Rough figures, taken from calculations and perturbed at random

- molybdenite (MoS2) (space group P63/mmc), 1NN complex of the Ti-on-Mo substitution with the O_S substitutional defect: approximate HSE06 transition level above valence band (-1/-2) 0.64 eV
- monoclinic HfO2, single In atom replacing Hf paired with an interstitial F atom at nearest-neighbour distance: approximate HSE06 (remark: In_Hf–F_i(0) can rearrange into a lower defect; the host may rearrange around In_Hf–F_i(0); In_Hf–F_i can rearrange into a lower defect) thermodynamic 0/-2 level above the valence band 1.83 eV
- hexagonal GaN, Fe occupying one Ga site paired with P substituting for N at nearest-neighbour distance: approximate HSE06 ε(0/-1) referenced to the valence band edge 2.8 eV
- wurtzite AlN, Y_Al-N_i pair: approximate HSE06 thermodynamic 0/-1 level above the valence band 2.25 eV
- rutile SnO2 (space group P42/mnm), Sb occupying one Sn site next to the Ta_Sn substitutional defect: approximate HSE06 (remark: at or just beyond a band edge in HSE06) energy of the +2/0 transition above the valence band top 2.86 eV
- β-Si3N4, B on Si's site: approximate HSE06 0/-1 level relative to the VBM 0.71 eV
- 4H-silicon carbide (space group P6₃mc), beryllium-on-silicon substitution adjacent to a vanadium-on-silicon substitution: approximate HSE06 transition level above valence band (0/-1) 0.56 eV
- α-Al2O3 (space group R-3c), Ga_Al-Ge_Al complex: approximate HSE06 (remark: some electrons of Ga_Al–Ge_Al(-3) may be the host's own) thermodynamic -1/-3 level above the valence band 7.69 eV
- α-quartz SiO2 (space group P3221), Na interstitial in the first coordination shell of Sn substituting for Si: approximate HSE06 transition level for +1/0 relative to the VBM 5.13 eV
- hexagonal La2O3, single N atom replacing O and one Sr atom in place of a host La atom side by side: approximate HSE06 (remark: the host may rearrange around N_O–Sr_La(+2)) +3/+2 thermodynamic level (from VBM) 1.6 eV
- Hf0.5Zr0.5O2 in hafnia's polar orthorhombic form, with Hf and Zr in alternate (001) planes, single H interstitial as a nearest neighbour of W at a site normally held by Hf: approximate HSE06 transition level for +3/+2 relative to the VBM 2.43 eV